ML estimates for real and hypothetical materials

When a Be_Cu center in tetragonal SnBeCuAgTe4 in I-4 is calculated with ML-r²SCAN+rVV10 with HSE06 band edges (remark: further charges may be stable), the donor level (+1/0) above E_v is 0.56 eV.
When a v_Cd center in tetragonal ZnCdGeSiN4 in I-4 is calculated with ML-HSE (remark: further charges may be stable), the donor level (+1/0) above E_v is 0.68 eV.
We ran ML-HSE on an As_S center in tetragonal TiBa3S5 in I4/mcm (remark: further charges may be stable) and found that its donor level (+1/0) above E_v is 0.60 eV.
We ran ML-DD-RSH-CAM on a La_Se center in rhombohedral Rh2Ge3Se3 in R-3 (remark: further charges may be stable) and found that its donor level (+1/0) above E_v is 0.09 eV.
When a S_As center in tetragonal Sn2HgMgAs4 in I-4 is calculated with ML-HSE (remark: further charges may be stable), the donor level (+1/0) above E_v is 0.47 eV.
We ran ML-r²SCAN+rVV10 with HSE06 band edges on a Sr_Cd center in tetragonal CdZnTe2 in P-4m2 (remark: further charges may be stable) and found that its donor level (+1/0) above E_v is 0.01 eV.
We ran ML-HSE on a Co_Ag center in monoclinic NbBi2AgO6 in P21/c (remark: further charges may be stable) and found that its donor level (+1/0) above E_v is 2.18 eV.
When a Tl_i center in hexagonal YTlSeS in P63mc is calculated with ML-r²SCAN+rVV10 with HSE06 band edges (remark: further charges may be stable), the donor level (+1/0) above E_v is 1.29 eV.